Estimates for ideal, clean interfaces

formula, method, remark, result
P63/mmc Ti2AlC(0001) on R-3m MoB2(10-14), ML-estimated r2SCAN+rVV10, -, separation work 4.89 J m⁻²
tetragonal CuAu(001)/cubic YP(100) stack, ML-estimated r2SCAN+rVV10, -, separation work 2.24 J m⁻²
tetragonal PdHg(110)/bcc W(111) stack, ML-estimated r2SCAN+rVV10, -, separation work 3.15 J m⁻²
Fm-3m Pt(100) on Im-3m K(100), ML-estimated r2SCAN+rVV10, -, separation work 1.95 J m⁻²
trigonal CaI2(0001)/cubic InAs(111)A stack, ML-estimated r2SCAN+rVV10, -, separation work 0.2 J m⁻²
tetragonal SnO(001)/tetragonal Ca4Sb2O(001) stack, ML-estimated r2SCAN+rVV10, -, separation work 0.36 J m⁻²
cubic Ge(110)/cubic MgTe2(110) stack, ML-estimated r2SCAN+rVV10, -, separation work 1.17 J m⁻²
Y(0001) on NaF(110) (rock salt structure), ML-estimated r2SCAN+rVV10, this method failed a lab check: a work of adhesion's change between two substrates, ideal work of separation (W_sep) 0.87 J m⁻²
TiAl(101) on O-ended PtCoO2(01−11) (delafossite structure), ML-estimated r2SCAN+rVV10, "this method has passed no lab check, and failed one on pairs that react", ideal work of separation (W_sep) 4.55 J m⁻²
P63/m Ba4Ta2O9(0001) on P63/mmc K3Bi(10-10), ML-estimated r2SCAN+rVV10, -, separation work 0.79 J m⁻²
I4/m Nb5Te4(110) on P4/nmm ZrS(001), ML-estimated r2SCAN+rVV10, -, separation work 0.52 J m⁻²
R-3m Ba3V2O8(0001) on C2/c Nb2O5(100), ML-estimated r2SCAN+rVV10, -, separation work 0.43 J m⁻²
P-3m1 CaCd2As2(0001) on R-3m SnSb2Te4(0001), ML-estimated r2SCAN+rVV10, -, separation work 0.5 J m⁻²
hexagonal Tm(10-11)/fcc Al(111) stack, ML-estimated r2SCAN+rVV10, -, separation work 2.52 J m⁻²
tetragonal Hf3Ge(100)/A15 Nb3Au(100) stack, ML-estimated r2SCAN+rVV10, -, separation work 4.47 J m⁻²
Fm-3m Au(110) on I4/mmm ZrAl3(001), ML-estimated r2SCAN+rVV10, -, separation work 3.09 J m⁻²
orthorhombic Ir2Si(010)/ferroelectric orthorhombic ZrO2(110) stack, ML-estimated r2SCAN+rVV10, this method failed a lab check: work of separation, separation work 2.13 J m⁻²
fcc Co(100)/PbFCl-type BaHBr(001) stack, ML-estimated r2SCAN+rVV10, this method failed a lab check: work of separation, separation work 0.46 J m⁻²
tetragonal Mo3B2(110)/tetragonal SrGa4(101) stack, ML-estimated r2SCAN+rVV10, -, separation work 3.62 J m⁻²
P4/mmm FePd(001) on I4/mmm In(110), ML-estimated r2SCAN+rVV10, -, separation work 2.7 J m⁻²
tetragonal MnAl(001)/fluorite-type NiSi2(111) stack, ML-estimated r2SCAN+rVV10, -, separation work 3.33 J m⁻²
trigonal Ta2C(0001)/bcc Cs(110) stack, ML-estimated r2SCAN+rVV10, -, separation work 0.91 J m⁻²
L12 ScRh3(100)/cubic CoSi2(111) stack, ML-estimated r2SCAN+rVV10, -, separation work 4.58 J m⁻²
antifluorite Ir2P(110)/rhombohedral BaTiO3(11-20) stack, ML-estimated r2SCAN+rVV10, this method failed a lab check: work of separation, separation work 1.44 J m⁻²